Neither calculated nor measured, every value below is a machine-learned model's estimate of what the named method would find. Some random noise has been added.

Checked the surrogate HSE06 pair binding strength (energy by which the neutral pair lies below its separate neutral constituents) for Si with a single S atom replacing Si sitting right next to Zn on a host lattice site and got 2.9 eV.
Based on surrogate HSE06, the attachment energy (one extra neutral interstitial joining a neutral cluster, positive if bound) for one Ag atom in an interstitial position attached to the Mg3V complex in Si (Fd-3m) is estimated at 3.36 eV.
Surrogate HSE06 total vacancy-dopant binding energy for a complex of one vacancy and one Bi and two As on adjoining lattice sites in Ge (remark: all defects neutral): 4.4 eV.
According to surrogate HSE06, the pair dissociation energy (energy needed to split the neutral pair into isolated neutral defects) for a complex of Y substituting for Ge and one Sc atom in an interstitial position at nearest-neighbour separation in SiGe, ordered as zinc blende (the real alloy is random) equals about 2.6 eV.
The entry for a defect pair in SiGe, ordered as zinc blende (the real alloy is random) with one Zr atom in place of a host Si atom next to the Li-on-Ge substitution (remark: all defects neutral) records the surrogate HSE06 defect-defect binding energy as 3.0 eV.
Evaluating the binding energy for a single Nb atom replacing Ge with Bi occupying one Ge site as its nearest neighbour in Ge (Fd-3m) (remark: all defects neutral) with surrogate HSE06 gives 1.04 eV.
Our surrogate HSE06 estimate of the neutral-state binding energy for a complex of interstitial vanadium and O substituting for Si at nearest-neighbour separation in Si is about 2.8 eV.
Going by surrogate HSE06, the trapping energy (energy released when the neutral cluster binds one more neutral interstitial) for a dopant-vacancy complex of composition MgV in germanium with interstitial Hf attached should be 2.7 eV.
